compound; method; remark; Young's modulus of elasticity [GPa]
a-Te33Ge31Si23Sb13; ML-r2SCAN+rVV10; a learned potential made the glass; 39.1
amorphous Ni77Ca23 alloy; ML-r2SCAN; "a learned potential made the glass; the modulus is about 15% above a fully relaxed glass's"; 72
amorphous Sn70S23Ga7 oxide; ML-r2SCAN+rVV10; a learned potential made the glass; 92
a-In2O3-SiO2-Ga2O3-MgO (molar ratio 65.5:15.5:6.9:12.1); ML-r2SCAN+rVV10; a learned potential made the glass; 106